Si2H2Se3 (P61), at 300 K by ML-r2SCAN+rVV10 -> monoisotopic lattice thermal conductivity 1.82 W/m-K
ZrSr2F8 (Pnma, orthorhombic), at 300 K by ML-r2SCAN meta-GGA -> monoisotopic lattice thermal conductivity 1.80 W/m-K
SnSc7Cs7O16 (P4/nmm, tetragonal), at 300 K by ML-r2SCAN meta-GGA -> monoisotopic lattice thermal conductivity 2.61 W/m-K
Ca3LaSb3 (C2/c, monoclinic), at 300 K by ML-r2SCAN+rVV10 -> monoisotopic lattice thermal conductivity 1.70 W/m-K
WPdSc2O8 (Cmmm, orthorhombic), at 300 K by ML-r2SCAN meta-GGA -> monoisotopic lattice thermal conductivity 14.9 W/m-K
disilicon tritelluride (P1, triclinic) by ML-r2SCAN meta-GGA -> Tr(κ_L)/3 of the isotopically pure material at room temperature (BTE, r2SCAN functional) 0.68 W/m-K
NpGaO4 (Cmmm, orthorhombic), at 300 K by ML-r2SCAN meta-GGA -> monoisotopic lattice thermal conductivity 10.7 W/m-K
Rh6Fe5O15F3 (P63/m, hexagonal), at 300 K by ML-r2SCAN meta-GGA -> monoisotopic lattice thermal conductivity 12.9 W/m-K